At the ML-DFT (r2SCAN) level, Sc4RhCo2Sn in #166 shows a solar-weighted absorptance of an optically thick sample of 48.7 %.

At the ML-DFT (r2SCAN) level, Ca2Rh4Sm3As in #115 shows a solar-weighted absorptance of an optically thick sample of 45.7 %.

At the ML-r2SCAN+rVV10 level, Rh5Ga5Sb in P3m1 shows a solar-weighted absorptance of an optically thick sample of 44.0 %.

According to ML-DFT (r2SCAN), Ti10MoOs8W2 in #123 has a solar-weighted absorptance of an optically thick sample of 41.5 %.